## melt-quenched amorphous Ge–As–Sb–Te–Se (9 at.% Ge, 17 at.% As, 20 at.% Sb, 32 at.% Te and 22 at.% Se)
ML-r2SCAN+D3 results
remark: a learned potential made the glass
formation energy: -0.02 eV atom⁻¹

## Cu1 Mo2 O12 Sb1 Zr2 (I4/mmm)
ML-r2SCAN+rVV10 results
predicted band gap: 0.19 eV

## La5 O11 Pt1 Ra1 Sc1 (R3̄), Vac_O×, oxygen chemical potential at its upper limit
ML-r2SCAN results
formation energy: 4.39 eV

## K2 O3 Zr1 (Cmcm), zirconium-site vanadium
ML-HSE06 results
remark: further charges may be stable
(0/+) CTL above the VBM: 2.56 eV

## Li₂CN₂ (101) on a LuPO₄ (110) substrate, lattice match 2
ML-r2SCAN+rVV10 with HSE06 band edges results
valence band offset Ev(Li₂CN₂) − Ev(LuPO₄): 2.76 eV

## Co₃Al/amorphous SiO₂
ML-r2SCAN results
remark: a learned potential made the glass; this method failed a lab check
effective work function: 4.11 eV

## Ag1 F7 Sr2 (P2₁)
ML-r2SCAN+U results
formation energy from the elements: -2.97 eV atom⁻¹

## Se2 Te1 Tl1 Y4 (P2/m)
ML-r2SCAN+rVV10 results
predicted band gap: 0.00 eV

## Ba2 La2 S10 Sc1 Sr2 Y1 (Cmc2₁)
ML-HSE06 results
high-frequency dielectric constant ε∞: 5.13

## Be1 Mn2 Nb6 O18 (P3̄m1)
ML-r2SCAN+rVV10 results
effective mass of electrons: 2.27 m0

## LiNbO₂ (0001)/Sr₂TiO₄ (001) interface
ML-r2SCAN+rVV10 results
remark: this method failed a lab check
interfacial work of separation: 1.33 J/m²

## F3 O3 Ta2 (Pm3̄m)
ML-r2SCAN results
unscreened plasma frequency: 3.47 eV